Values estimated by a neural network for materials that may not exist (not simulated directly):

| Crystal | Symmetry | System | Method | Remark | Result |
|---|---|---|---|---|---|
| TlPt2Se3 | P-3m1 | F on Se's site, in the growth that favours it most | ML-r²SCAN with HSE06 band edges | further charges may be stable | formation energy (charge -1, Fermi level at VBM) 2.31 eV |
| Ca2AgCu | R3m | - | ML-DFT-r2SCAN | - | ε2 at 3 eV excluding the intraband (Drude) term 3.17 |
| CoSeTi2 | Cmcm | - | ML-DFT-r2SCAN | - | (ρλ)_max (worst transport axis) 60 ×10⁻¹⁶ Ω m² |
| ZrH2(101) on top of Pd4S(110) | - | - | ML-r²SCAN+rVV10 | - | contact potential difference Φ(ZrH2) − Φ(Pd4S) -0.99 eV |